Surrogate-model predictions

compound & symmetry & system & method & result \\
\hline
cubic boron monoarsenide & #216 & Cu atom occupying a B lattice site complexed with a Ti atom occupying a B lattice site & ML-predicted hybrid DFT (HSE06) & pair binding energy for Cu$_\text{B}$[0] + Ti$_\text{B}$[+] ⇌ (Cu$_\text{B}$–Ti$_\text{B}$)[+] (energy released on pairing) 0.32 eV \\
monoclinic ZrO2 & P21/c & Al on Zr's site next to S on O's site & ML-predicted hybrid DFT (HSE06) & pair binding energy for Al$_\text{Zr}$[-] + S$_\text{O}$[6+] ⇌ (Al$_\text{Zr}$–S$_\text{O}$)[5+] (energy released on pairing) 3.43 eV \\
gallium(III) antimonide & - & Be atom occupying a Ga lattice site complexed with a La atom occupying a Ga lattice site & surrogate hybrid DFT (HSE06) & pair binding energy for Be$_\text{Ga}$[-] + La$_\text{Ga}$[0] ⇌ (Be$_\text{Ga}$–La$_\text{Ga}$)[-] (energy released on pairing) 0.19 eV \\
wurtzite ZnO & P63mc & Ca on Zn's site next to S on O's site & estimated hybrid DFT (HSE06) & pair binding energy for Ca$_\text{Zn}$[0] + S$_\text{O}$[2+] ⇌ (Ca$_\text{Zn}$–S$_\text{O}$)[2+] (energy released on pairing) 0.08 eV \\
ferroelectric orthorhombic hafnium(IV) oxide & - & Si atom occupying a Hf lattice site complexed with interstitial Li & ML-hybrid DFT (HSE06) & pair binding energy for Fermi level at the host's own trapped hole's level (energy released on pairing) 0.62 eV \\
alpha-Al2O3 & R-3c & Al on O's site next to Te on O's site & ML-estimated hybrid DFT (HSE06) & pair binding energy for Al$_\text{O}$[-] + Te$_\text{O}$[0] ⇌ (Al$_\text{O}$–Te$_\text{O}$)[-] (energy released on pairing) 1.09 eV \\
beta-trisilicon tetranitride & #176 & Lu atom occupying a Si lattice site complexed with interstitial O & surrogate hybrid DFT (HSE06) & pair binding energy for Lu$_\text{Si}$[+] + O$_\text{i}$[0] ⇌ (Lu$_\text{Si}$–O$_\text{i}$)[+] (energy released on pairing) 1.37 eV \\
zinc-blende InP & F-43m & Si on In's site next to interstitial Be & ML-hybrid DFT (HSE06) & pair binding energy for neutral defects (energy released on pairing) 0.48 eV \\
gallium mononitride & - & As atom occupying a N lattice site complexed with interstitial F & estimated hybrid DFT (HSE06) & pair binding energy for As$_\text{N}$[0] + F$_\text{i}$[-] ⇌ (As$_\text{N}$–F$_\text{i}$)[-] (energy released on pairing) 0.16 eV \\
monoclinic gallium sesquioxide & - & In atom occupying a Ga lattice site complexed with a Li atom occupying a Ga lattice site & ML-hybrid DFT (HSE06) & pair binding energy for In$_\text{Ga}$[0] + Li$_\text{Ga}$[0] ⇌ (In$_\text{Ga}$–Li$_\text{Ga}$)[0] (energy released on pairing) 0.08 eV \\
elemental silicon & - & Pd substitutional complexed with interstitial Na & ML-predicted hybrid DFT (HSE06) & pair binding energy for Pd$_\text{Si}$[0] + Na$_\text{i}$[+] ⇌ (Pd$_\text{Si}$–Na$_\text{i}$)[+] (energy released on pairing) 0.24 eV \\
diamond (carbon) & - & Ti substitutional complexed with a single vacancy & ML-predicted hybrid DFT (HSE06) & pair binding energy for neutral defects (energy released on pairing) 7.36 eV \\
CuAu-I ordered In$_{0.5}$Ga$_{0.5}$As & #115 & Cd atom occupying an In lattice site complexed with a Si atom occupying an As lattice site, an ordered alloy & ML-hybrid DFT (HSE06) & pair binding energy for E$_F$ at the CBM (energy released on pairing) -0.52 eV \\
antiferrodistortive strontium titanium trioxide & - & Mo atom occupying a Ti lattice site complexed with interstitial Cl & ML-hybrid DFT (HSE06) & pair binding energy for Mo$_\text{Ti}$[0] + Cl$_\text{i}$[-] ⇌ (Mo$_\text{Ti}$–Cl$_\text{i}$)[-] (energy released on pairing) 0.16 eV \\
zirconium(IV) silicate & #141 & Ca atom occupying a Zr lattice site complexed with a Mg atom occupying a Zr lattice site & ML-estimated hybrid DFT (HSE06) & pair binding energy for E$_F$ at midgap (energy released on pairing) -1.17 eV \\
cubic calcium difluoride & - & Al atom occupying a Ca lattice site complexed with a S atom occupying a F lattice site & estimated hybrid DFT (HSE06) & pair binding energy for Al$_\text{Ca}$[+] + S$_\text{F}$[4+] ⇌ (Al$_\text{Ca}$–S$_\text{F}$)[5+] (energy released on pairing) 0.05 eV \\